| Compound | Symmetry | System | Theory | Remark | Result |
|---|---|---|---|---|---|
| W | Pm-3n | dilute Ag solute | ML-r2SCAN | - | solution energy E_sol (elemental solute reference) 2.36 eV |
| Al3O3(PO4) | R3m | - | ML-r2SCAN | - | bulk elastic modulus 184 GPa |
| GdLuSiO5 | P21/c | - | ML-r2SCAN, averaged at 300 K, over all directions | - | average hole effective mass 4.6 m_e |
| rhombohedral LuZr₆Br₁₈ | #148 | - | ML-r2SCAN+rVV10 | - | predicted band gap 0.31 eV |
| orthorhombic CuInO₂ | #70 | (111) surface plane | ML-r2SCAN | - | VBM depth below vacuum 4.93 eV |
| hexagonal Mg(0001) grown on tetragonal HgCdTe₂(001) [zincblende (100)] | - | - | ML-r2SCAN+rVV10 | this method failed a lab check | ideal work of separation (W_sep) 0.69 J m-2 |
| rhombohedral Ta₆NbCoW | #166 | - | ML-r2SCAN | - | bare plasma frequency ωpl 3.59 eV |
| orthorhombic LaTh₃Cd₃Ir₇ | #44 | - | ML-PBEsol | - | electrical resistivity at 300 K 35.4 μΩ·cm |